Surrogate-model predictions

Crystal  Space group  Case  Theory  Remark  Ε(-2/-3) referenced to the valence band edge [eV]
HfSiO4  I41/amd  Fe substituting for Si paired with Mg substituting for Hf  ML-predicted HSE06  shallow levels aren't counted  2.71